These calculated values have been blurred a little, so none is exact.

Approximate hybrid DFT (HSE06) predicts the binding energy (positive if they attract) (between neutral defects) for a S_N-O_N pair in c-boron nitride to be 1.64 eV.
For O in an interfacial interstitial site of the GaP/Si(001) heterostructure (impurity sheet density 0.84×10¹⁴ cm⁻²), the approximate DFT (r2SCAN) segregation energy (from the interior of Si) is -0.1 eV.
Method: approximate r2SCAN with HSE06 band edges; property: hole barrier; structure: the VSi2/Ge (110) interface; value: 0.5 eV.
For P for Ge in the film (site 4, with 4 Ti, 1 Ge and 2 Si as neighbours) at a contact of amorphous Ti0.62(Si,Ge)0.38 on Si0.5Ge0.5, sample 1, we find the approximate HSE06 (VASP, unrelaxed, k points: 2) segregation energy from the bulk to be about -1.3 eV.
As for a Σ3(111) grain boundary in Mo with O in hole 1, the segregation energy per defect with approximate r2SCAN (VASP, on a learned potential's structure, cutoff ev: 450, mesh ang: 32, semicore: True) comes out at -2.22 eV.
The migration barrier (in all three dimensions) obtained with approximate DFT (r2SCAN) for diffusion of interstitial tantalum in bixbyite yttrium oxide (Ia-3, 2+ charge state, unpaired electrons: 3) (remark: If the spin changes on the way, to 1 unpaired electrons, the barrier in r2SCAN could be as low as 2.12 eV; If the spin changes on the way, to 1 unpaired electrons, the barrier in HSE06 could be as low as 2.26 eV) is 2.3 eV.
Going by approximate DFT (r2SCAN), the migration barrier (within the (0 0 1) plane) for diffusion of interstitial nickel in rhombohedral lithium tantalate (R3c, 2+ charge state, unpaired electrons: 2) should be about 1.94 eV.
Note on the GaAs1−xSbx (x = 0.3125)/AlxGa1−xAs (x = 0.1875) interface on GaAs0.6875Sb0.3125(001): hole barrier from the first layer into the second with approximate HSE06 + spin-orbit coupling is 0.43 eV.
The approximate hybrid DFT (HSE06) value of the transition level below conduction band (-1/-2) for Ti on Hf's site next to Y on Zr's site in HfZrO4 (Pc, an ordered alloy) is 1.73 eV.
Note on a crystalline Nb3W/Al2O3 gate stack (remark: a learned potential made the glass): unrelaxed work of separation with approximate DFT (r2SCAN) is about 2.96 J/m².
The predicted valence offset (film less substrate) for the trigonal CaCd2Sb2 (0001)/tetragonal Pb2ZrTiO6 (110) [perovskite (100)] interface, using approximate r2SCAN+rVV10 with HSE06 band edges, is 2.5 eV.
The approximate hybrid DFT (HSE06) prediction for the segregation energy (from the interior of In0.5Ga0.5As) of Si replacing Al, Ga or In at the interface of In0.5Al0.5As grown on (001) In0.5Ga0.5As (impurity sheet density 1.44×10¹⁴ cm⁻²) is about 0.00 eV.
The binding energy (positive if they attract) (Hf_Al(+1) + v_N(-1) → Hf_Al–v_N(0)) that approximate PBE0 assigns to Hf on Al's site next to a vacancy of N in wurtzite AlN (P63mc) is 2.52 eV.
